Machine-learning estimates, not calculations

* SrCaSn (100) [Pnma] deposited on SrCaGe (001) [Pnma]: ML-r²SCAN+rVV10 separation work 0.81 J m⁻²
* Zr (0001)/SnO₂ (101): ML-r²SCAN+rVV10 (remark: this method failed a lab check: a work of adhesion's change between two substrates) ideal work of separation (W_sep) 6.05 J m⁻²
* I41/amd MoB(001) on I4/mmm TiAl3(001): ML-r²SCAN+rVV10 separation work 4.25 J m⁻²
* Hf₅Te₄ (100) [I4/m] deposited on Rb₂S (110) [Fm3̄m]: ML-r²SCAN+rVV10 (remark: this method failed a lab check: work of separation) separation work 0.61 J m⁻²